Machine-learning estimates, not calculations

L21 Co2FeAl(100)/γ′-Cu3Al(001) junction
functional: ML-predicted r²SCAN+rVV10
work of separation: 3.46 J/m²

hexagonal Na3P(0001)/wurtzite-derived Zn2PN3(100) junction
functional: ML-predicted r²SCAN+rVV10
work of separation: 0.88 J/m²